Sn<sub>3</sub>FeBa<sub>3</sub> (C2/m) was studied in ML-r2SCAN, where its maximum plasma energy ħω_p equals 1.23 eV.
Zn<sub>5</sub>Sr<sub>2</sub>La (Immm) was studied in ML-r2SCAN, where its maximum plasma energy ħω_p equals 4.17 eV.
Ga<sub>4</sub>Co<sub>5</sub>W (P4/mmm) was studied in ML-r2SCAN, where its maximum plasma energy ħω_p equals 4.06 eV.
ThW4Cr (P4/mmm) was studied in ML-r2SCAN, where its maximum plasma energy ħω_p equals 5.30 eV.
Within ML-r2SCAN, Sn<sub>3</sub>Ca<sub>4</sub> (R-3m) is found to have a maximum plasma energy ħω_p of 2.25 eV.
Fe<sub>2</sub>Nb (P-3m1) was studied in ML-r2SCAN, where its maximum plasma energy ħω_p equals 3.39 eV.
Within ML-r2SCAN, InAu<sub>2</sub>Sb (Pm) is found to have a maximum plasma energy ħω_p of 7.96 eV.
Within ML-r2SCAN, Hf<sub>3</sub>SiC<sub>2</sub> (P6<sub>3</sub>/mmc) is found to have a maximum plasma energy ħω_p of 5.02 eV.
Within ML-r2SCAN, Pd<sub>3</sub>Zn<sub>9</sub>Ca (C2/m) is found to have a maximum plasma energy ħω_p of 5.70 eV.
HPd<sub>4</sub>Sb<sub>2</sub> (P4<sub>2</sub>/mnm) was studied in ML-r2SCAN, where its maximum plasma energy ħω_p equals 5.29 eV.
Sc6YAl (Cmmm) was studied in ML-r2SCAN, where its maximum plasma energy ħω_p equals 2.05 eV.
Within ML-r2SCAN+rVV10, LaSr<sub>2</sub>PbO<sub>4</sub> (P2/m) is found to have a maximum plasma energy ħω_p of 3.81 eV.
Within ML-r2SCAN, BaSc<sub>3</sub>Si<sub>7</sub>BRu<sub>2</sub> (P6/mmm) is found to have a maximum plasma energy ħω_p of 3.43 eV.
Pd<sub>2</sub>Co<sub>4</sub>InAl<sub>2</sub>Y<sub>6</sub> (Cmmm) was studied in ML-r2SCAN, where its maximum plasma energy ħω_p equals 2.85 eV.
Sc<sub>4</sub>Co<sub>3</sub>Si<sub>6</sub>Pd (C2/c) was studied in ML-r2SCAN, where its maximum plasma energy ħω_p equals 2.76 eV.
Bi<sub>2</sub>AgBa<sub>2</sub> (C2/m) was studied in ML-r2SCAN+rVV10, where its maximum plasma energy ħω_p equals 0.81 eV.
VTe<sub>4</sub>Mo<sub>3</sub>Au<sub>4</sub> (P-4m2) was studied in ML-r2SCAN+rVV10, where its maximum plasma energy ħω_p equals 1.84 eV.
Within ML-r2SCAN, V<sub>4</sub>Si (R-3) is found to have a maximum plasma energy ħω_p of 2.74 eV.
PtSr<sub>6</sub>Ge<sub>2</sub> (C2/m) was studied in ML-r2SCAN+rVV10, where its maximum plasma energy ħω_p equals 2.06 eV.
GaAg<sub>2</sub>Mg<sub>2</sub> (C2/m) was studied in ML-r2SCAN, where its maximum plasma energy ħω_p equals 6.93 eV.
PdRu<sub>4</sub> (C2/c) was studied in ML-r2SCAN+rVV10, where its maximum plasma energy ħω_p equals 5.92 eV.
CaAg6Al2 (P4/mmm) was studied in ML-r2SCAN, where its maximum plasma energy ħω_p equals 6.02 eV.
Ru<sub>2</sub>In (C2/m) was studied in ML-r2SCAN, where its maximum plasma energy ħω_p equals 4.61 eV.
Within ML-r2SCAN, MnCrAl (Imma) is found to have a maximum plasma energy ħω_p of 2.83 eV.
HfSc<sub>2</sub>Rb<sub>3</sub>Te<sub>6</sub> (C2/m) was studied in ML-r2SCAN+rVV10, where its maximum plasma energy ħω_p equals 2.16 eV.
PtHAl (C2/m) was studied in ML-r2SCAN, where its maximum plasma energy ħω_p equals 7.12 eV.
Within ML-r2SCAN, FeV5Al4 (P4/mmm) is found to have a maximum plasma energy ħω_p of 3.56 eV.
PdNi<sub>2</sub>Zr (P4/mmm) was studied in ML-r2SCAN, where its maximum plasma energy ħω_p equals 2.64 eV.
Al<sub>3</sub>CrCo<sub>3</sub>SiPt<sub>16</sub> (P2<sub>1</sub>/m) was studied in ML-r2SCAN, where its maximum plasma energy ħω_p equals 3.41 eV.
Mg2FeGa (P21/m) was studied in ML-r2SCAN, where its maximum plasma energy ħω_p equals 3.50 eV.
Within ML-r2SCAN, Y4Ga5IrRh4 (Cmmm) is found to have a maximum plasma energy ħω_p of 4.13 eV.
PtGa<sub>2</sub> (P-31m) was studied in ML-r2SCAN, where its maximum plasma energy ħω_p equals 6.99 eV.